| Compound | Method | Remark | W_sep [J m-2] |
|---|---|---|---|
| WN(101̄2) (P6̄m2) grown on Rb₂PtS₂(001) (Immm) | ML-r²SCAN+rVV10 | this method failed a lab check | 0.60 |
| La(0001) (P6₃/mmc) grown on V₅Ge₃(110) (I4/mcm) | ML-r²SCAN+rVV10 | this method failed a lab check | 2.85 |
| TiIr₃(100) (Pm3̄m) grown on In₂Si₂O₇(010) (C2/m) | ML-r²SCAN+rVV10 | this method failed a lab check | 2.60 |
| CoAl(111) (Pm3̄m) grown on ZrN(100) (Fm3̄m), fit 2 | ML-r²SCAN+rVV10 | this method failed a lab check | 3.38 |
| PdCoO₂(011̄2) (R3̄m) grown on Be₂C(111) (Fm3̄m) | ML-r²SCAN+rVV10 | this method failed a lab check | 1.52 |
| Al₂O₃(0001) (R3̄c) grown on RuSe₂(100) (Pa3̄) | ML-r²SCAN+rVV10 | this method failed a lab check | 0.72 |
| BaGeF₆(011̄2) (R3̄m) grown on SrTiN₂(001) (P4/nmm) | ML-r²SCAN+rVV10 | this method failed a lab check | 0.50 |
| Ti₃Al(101̄0) (P6₃/mmc) grown on ZnF₂(110) (P4₂/mnm), fit 2 | ML-r²SCAN+rVV10 | this method failed a lab check | 2.09 |
| Fm-3m LiF(100) on P21/c La2Si2O7(011) | ML-r²SCAN+rVV10 | this method failed a lab check | 0.66 |
| TaN(101̄0) (P6̄m2) grown on Zr₃Al₃C₅(0001) (P6₃/mmc) | ML-r²SCAN+rVV10 | this method failed a lab check | 2.80 |
| WB₂(0001) (P6₃/mmc) grown on Ag(100) (Fm3̄m), fit 3 | ML-r²SCAN+rVV10 | this method failed a lab check | 3.25 |
| NiTe₂(0001) (P3̄m1) grown on Cu₂SnS₃(010) (Cc) | ML-r²SCAN+rVV10 | this method failed a lab check | 0.50 |
| Pm-3m Sr3BiN(110) on Cmc21 Mg2PN3(100) | ML-r²SCAN+rVV10 | this method failed a lab check | 0.91 |
| Cr(111) (Im3̄m) grown on Ti₃InN(100) (Pm3̄m) | ML-r²SCAN+rVV10 | this method failed a lab check | 4.33 |
| Pnma Nb2C(100) on P-3m1 Sc2C(01-11) | ML-r²SCAN+rVV10 | this method failed a lab check | 3.35 |
| Nb(100) (Im3̄m) grown on ZnTe(100) (F4̄3m) | ML-r²SCAN+rVV10 | this method failed a lab check | 2.22 |
| Li₂S(110) (Fm3̄m) grown on CuAlTe₂(001) (I4̄2d) | ML-r²SCAN+rVV10 | this method failed a lab check | 0.29 |
| HfC(100) (Fm3̄m) grown on BaSnF₆(112̄0) (R3̄) | ML-r²SCAN+rVV10 | this method failed a lab check | 0.65 |
| GaS(0001) (P6₃/mmc) grown on SiC(111)B (F4̄3m), fit 2 | ML-r²SCAN+rVV10 | this method failed a lab check | 0.49 |
| Nb₃Pt(111) (Pm3̄n) grown on ZrO₂(100) (Pca2₁) | ML-r²SCAN+rVV10 | this method failed a lab check | 2.62 |
| Pnma LaCrO3(001) on Pnma TaVO5(100) | ML-r²SCAN+rVV10 | this method failed a lab check | 1.61 |
| HgIn(011̄2) (R3̄m) grown on NaF(100) (Fm3̄m), fit 2 | ML-r²SCAN+rVV10 | this method failed a lab check | 0.30 |
| LuNbO₄(010) (C2/c) grown on MgS(100) (Fm3̄m) | ML-r²SCAN+rVV10 | this method failed a lab check | 0.99 |
| Mg(0001) (P6₃/mmc) grown on LaMg(111) (Pm3̄m) | ML-r²SCAN+rVV10 | this method failed a lab check | 1.45 |
| Fm-3m Ag(100) on I4/mcm Ir3Si(001) | ML-r²SCAN+rVV10 | this method failed a lab check | 3.14 |
| Cu₃Sn(001) (Pmmn) grown on ThO₂(111) (Fm3̄m) | ML-r²SCAN+rVV10 | this method failed a lab check | 0.68 |
| Pm-3m NbIr3(100) on Fm-3m NdTe(100) | ML-r²SCAN+rVV10 | this method failed a lab check | 2.85 |
| In(101) (I4/mmm) grown on BaSnO₃(110) (Pm3̄m) | ML-r²SCAN+rVV10 | this method failed a lab check | 1.13 |
| GaP(100) (F4̄3m) grown on IrO₂(110) (P4₂/mnm) | ML-r²SCAN+rVV10 | this method failed a lab check | 2.43 |
| NaF(100) (Fm3̄m) grown on GaS(0001) (P6₃/mmc) | ML-r²SCAN+rVV10 | this method failed a lab check | 0.22 |
| R-3m NaErS2(0001) on P63/mmc MoS2(0001) | ML-r²SCAN+rVV10 | this method failed a lab check | 0.30 |
| MoP(0001) (P6̄m2) grown on SnS₂(0001) (P3̄m1) | ML-r²SCAN+rVV10 | this method failed a lab check | 3.35 |